Approximate values from a learned model for real and hypothetical materials (not first-principles results)

- amorphous iron-tantalum-cobalt-boron (74 at.% Fe, 8 at.% Ta, 7 at.% Co and 11 at.% B): ML-DFT-r2SCAN (remark: a learned potential made the glass) energy of formation 0.08 eV/atom
- rhombohedral In2WN4 (No. 148), temperature: 300: ML-DFT-r2SCAN isotopically pure average lattice thermal conductivity at 300 K (r2SCAN, BTE) 11.9 W/m·K
- amorphous germanium-arsenic-selenium (27 at.% Ge, 14 at.% As and 59 at.% Se): ML-r2SCAN with HSE06's shift (remark: a learned potential made the glass; this method failed a lab check) estimated Tauc gap 1.48 eV
- tetragonal Zr2OSe3 (No. 129), O diffusion via vacancies, path: the easiest: ML-r2SCAN on a learned potential's paths diffusion energy barrier 1.35 eV
- triclinic ordered In0.5Ga1.5O3 (No. 2), Mo atom occupying an O lattice site (MoO), in the growth that favours it most: ML-r2SCAN with HSE06 band edges (remark: further charges may be stable) formation energy for EF in the middle of the band gap 2.56 eV
- tetragonal Ti2Ni9Rh (No. 123): ML-DFT-r2SCAN estimated Eg 0.00 eV
- Ag5Sb (Pmm2): ML-DFT-r2SCAN formation enthalpy 0.05 eV/atom
- Be deposited on SiGe (001): ML-DFT-r2SCAN interfacial energy σ 1.65 J m⁻²
- orthorhombic NiHfZrS5 (No. 40): ML-r2SCAN+rVV10 formation enthalpy -1.42 eV/atom
- monoclinic Cd2Si2AsP3 (No. 5), Pt atom occupying a Si lattice site (PtSi): ML-DFT-HSE06 (remark: further charges may be stable) acceptor ionization energy (−/0) 1.05 eV
- amorphous Mg23.8Si21.1O33.6N21.5: ML-DFT-HSE06 (remark: a learned potential made the glass) estimated energy gap including band tails 3.98 eV
- LiMg2Sc2AsSe4 (C2/m), (001) surface: ML-r2SCAN+rVV10 E_surf 0.64 J m⁻²
- amorphous Si22.2Ta7.9Y3O63.6N3.3: ML-DFT-r2SCAN (remark: a learned potential made the glass) ΔEf -2.87 eV/atom
- trigonal Y2Ti2VZn6Pd (No. 156): ML-DFT-r2SCAN ħω_p 1.87 eV
- monoclinic Al3Pt4(112) slab (No. 12): ML-RPBE vacuum work function 4.68 eV
- ScTi8Ga3Fe2Cu3 (Pm-3m), (100) surface: ML-DFT-r2SCAN vacuum work function 3.83 eV
- orthorhombic ZnInAlO4 (No. 63), N atom occupying an O lattice site (NO): ML-DFT-HSE06 (remark: further charges may be stable) acceptor ionization energy (−/0) 1.32 eV
- triclinic ZnInCl3 (No. 1): ML-DFT-r2SCAN ε(0) 16.6
- Ga impurity in Cu at T = 750 K: ML-DFT-r2SCAN segregation free energy at grain boundaries (ΔF_seg) -0.22 eV
- amorphous zirconium-silicon-selenium (6 at.% Zr, 22 at.% Si and 72 at.% Se): ML-r2SCAN+rVV10 (remark: a learned potential made the glass) Young's modulus (Y) 13.5 GPa
- Al0.125Ga0.875Sb/Al0.5Ga0.5Sb on Al0.8125Ga0.1875Sb(001): ML-HSE06+SOC (remark: this method failed a lab check) valence band offset of Al0.125Ga0.875Sb with respect to Al0.5Ga0.5Sb 0.19 eV
- tetragonal YSAl4 (No. 109): ML-DFT-PBEsol estimated Eg 0.00 eV
- Pd7SnGa2 (I4/mmm), (118) surface: ML-RPBE Ead of H using RPBE -0.31 eV
- tetragonal La2PtGa10 (No. 139): ML-r2SCAN+rVV10, quasi-harmonic to first order average linear CTE at 300 K (r2SCAN) 13.5 ppm/°C
- amorphous nickel-iron-boron (55 at.% Ni, 28 at.% Fe and 17 at.% B): ML-DFT-r2SCAN (remark: a learned potential made the glass; the modulus is about 15% above a fully relaxed glass's) Young's modulus (Y) 141 GPa
- amorphous Al20Na11.9Si10.7O57.4: ML-r2SCAN+rVV10 (remark: a learned potential made the glass) energy of formation -2.97 eV/atom
- monoclinic SmCrO4Cl (No. 12): ML-DFT-r2SCAN ε(0) 9.6
- hexagonal Ba3Al2Ge3(10-10) slab (No. 189): ML-DFT-r2SCAN E_surf 0.56 J m⁻²
- crystalline Cd/Al2O3: ML-DFT-r2SCAN (remark: a learned potential made the glass; this method failed a lab check) Φm,eff 4.01 eV
- amorphous Si21Te12.3O66.7: ML-r2SCAN+rVV10 (remark: a learned potential made the glass) energy of formation -2.25 eV/atom
- Ta (Fm-3m), dilute P solute: ML-DFT-r2SCAN solution energy relative to the elemental solute -0.68 eV
- hexagonal Zr (No. 194), dilute Sb solute: ML-DFT-r2SCAN solution energy relative to the elemental solute -1.50 eV